SrLa3Y3HfO12 (C2/c) by ML-r2SCAN (remark: without LO-TO splitting) -> highest Γ-point phonon frequency 664 cm^-1
Pn-3m SiC2N4(111) on I-42m Cu2WS4(001) by ML-r2SCAN+rVV10 (remark: this method failed a lab check) -> ideal work of separation (W$_{sep}$) 0.45 J m-2
tetragonal ZnF$_{2}$(100) covered by cubic BN(100), coincidence cell 2 by ML-r2SCAN+rVV10 with HSE06 band edges -> ΔE$_{v}$ (BN relative to ZnF$_{2}$) 3.16 eV
CsGa$_{11}$Sb$_{12}$ (C2, No. 5) by ML-r2SCAN+rVV10 -> bulk elastic modulus 45.8 GPa
Pb$_{2}$GeO$_{3}$ (P$\bar{3}$m1, No. 164) by ML-r2SCAN -> enthalpy of formation -1.24 eV atom⁻¹
Cu$_{2}$HgBiS$_{4}$ (I$\bar{4}$2m, No. 121) by ML-r2SCAN -> average linear thermal expansivity at room temperature 9.5 ppm/K
Nb$_{5}$ReMoOs(111) (P$\bar{4}$m2, No. 115) by ML-r2SCAN -> E$_{surf}$ 3.10 J m-2
ScIn$_{3}$ contact on ZnS(110) by ML-r2SCAN with HSE06 band edges (remark: this method failed a lab check) -> Schottky barrier height for electrons 1.10 eV
YCu2 on O-terminated diamond(111) by ML-r2SCAN -> interface energy -4.93 J m-2
Ta$_{0.48}$Si$_{0.43}$Sr$_{0.09}$O$_{2.15}$ glass by an ML model of a learned potential -> density (d) 4.85 g cm⁻³
La$_{3}$Sc$_{2}$Se$_{7}$(001) (C2/m, No. 12) by an ML model of the study of adsorption in HSE06 (starting from r2SCAN+rVV10's structures) -> energy of hydrogen adsorption with the Heyd–Scuseria–Ernzerhof (HSE06) functional -0.21 eV
Ga$_{0.72}$Sc$_{0.28}$O$_{x}$ glass by ML-r2SCAN (remark: a learned potential made the glass) -> formation energy per atom -2.59 eV atom⁻¹